# Values estimated by a neural network for possibly hypothetical materials (not first-principles results)

## Pb3GeS4 (I4/mmm)
ML-r²SCAN+rVV10 results
predicted E_gap: 0.14 eV